Properties predicted by machine learning for known or invented materials (not calculations)

According to ML-r²SCAN+rVV10 with HSE06 band edges, a substitutional promethium impurity at the calcium site in AsCa3Cl3 in Pm-3m (optimal growth conditions for forming the defect) (remark: further charges may be stable) has a defect formation energy at mid-gap of 0.22 eV.
At the ML-DFT (r2SCAN) level, F7K3Pd in Cm shows a hole effective mass of 17.2 mₑ.
At the ML-hybrid DFT (HSE06) level, C on N's site in C10H16N4O5 in C2/c (remark: further charges may be stable) shows a (+/0) CTL above the VBM of 0.87 eV.
At the ML-DFT (r2SCAN) level, K2O12P3PrSn in P2_13 shows a hole effective mass of 23.6 mₑ.